ML-r²SCAN predicts that a neutral niobium-site vacancy in orthorhombic Nb4CoPt3 (Pmm2) (μ_Nb at the Nb-rich limit) has a defect formation energy of 2.3 eV.

ML-r²SCAN gives crystalline Zr3MoN4 on amorphous HfO2 with 2 O/nm² between them (remark: a learned potential made the glass; this method failed a lab check) an effective work function of the metal on the dielectric of 4.0 eV.

ML-r²SCAN predicts that tetragonal PdRh2Zn (I-4m2) has a shear modulus of 79 GPa.

ML-r²SCAN+rVV10 with HSE06 band edges predicts that Fm-3m Ag(110) on Fm-3m LiF(100), fit 2 (remark: this method failed a lab check) has a ΦBn of 5.4 eV.

ML-r²SCAN predicts that the monoclinic PdMoO5 (010) surface (C2/c) has a specific surface energy of 0.5 J/m^2.

ML-r²SCAN+rVV10 predicts that GaSbS glass (atomic ratio Ga:Sb:S = 7:63:30) (remark: a learned potential made the glass) has a mass per unit volume of 5.2 g cm⁻³.

ML-RPBE predicts that the (101) surface of Pd2RhSi3 (Pnma) has a RPBE adsorption energy of H of -0.4 eV.

ML-r²SCAN+rVV10 predicts that ML WSi2N4 on a TiSe2 electrode has an unrelaxed work of separation W_sep of 0.3 J/m^2.

ML-r²SCAN+rVV10 predicts that amorphous Al42B38Ti20 oxide (remark: a learned potential made the glass) has a ΔE_form of -3.0 eV/atom.

ML-r²SCAN gives the tetragonal YPO4 (001) surface (I41/amd) a specific surface energy of 1.0 J/m^2.

ML-r²SCAN predicts that the orthorhombic ordered Cd0.2Zn0.8O (210) surface (Pna21) has a specific surface energy of 1.1 J/m^2.

ML-r²SCAN predicts that rhombohedral Ta3MnNb3TcPd4 (R3m) has a plasma energy of 3.1 eV.

ML-r²SCAN+rVV10 predicts that a GeS (001) [Pnma]/Tl2PtCl6 (100) [Fm-3m] stack (remark: this method failed a lab check) has a work of separation W_sep of 0.2 J/m^2.

an ML model of the study of a defect (r²SCAN, against HSE06's band edges) predicts that nickel substituting for germanium in olivine-type Mg2GeS4 (remark: further charges may be stable) has a formation energy of the defect with the Fermi level at mid-gap, under growth conditions that favour it of 1.5 eV.

ML-r²SCAN+rVV10 gives SrLi3YSeS3 (P3m1) a bulk modulus B0 of 53 GPa.

ML-r²SCAN gives the cubic Fe3SnB (100) surface (Pm-3m) a specific surface energy of 1.3 J/m^2.

ML-HSE06 with spin–orbit coupling gives Si0.71875Ti0.28125/Si0.96875Ge0.03125, pseudomorphic on Si0.5Ge0.5(001) (remark: this method failed a lab check) a VBO (Si0.71875Ti0.28125 − Si0.96875Ge0.03125) of -0.1 eV.

ML-r²SCAN predicts that the orthorhombic Sr3AlP3 (100) surface (Pnma) has an IP of 3.1 eV.

ML-r²SCAN and r²SCAN+rVV10 predicts that triclinic C10H8FeN4O2 (P-1) has an optical dielectric constant of 3.4.

ML-HSE predicts that monoclinic Y4AlSiO8N (P21/c) has a predicted E_gap of 5.0 eV.

ML-r²SCAN predicts that tetragonal Ti3GaCo5Cu5Ag2 (I4/mmm) has a predicted E_gap of 0.0 eV.

ML-r²SCAN+rVV10 predicts that Zr13.6Si12.1Na7.6La4.5O62.1 glass (remark: a learned potential made the glass) has a Young's modulus of 82 GPa.

ML-r²SCAN+rVV10 with HSE06 band edges predicts that a FePt (100) [P4/mmm]/Ba2SnO4 (001) [I4/mmm] Schottky contact, lattice match 2 (remark: this method failed a lab check) has a ΦBn of 0.9 eV.

ML-r²SCAN predicts that monoclinic WMo2MnC2 (Pc) has a formation energy per atom of -0.1 eV/atom.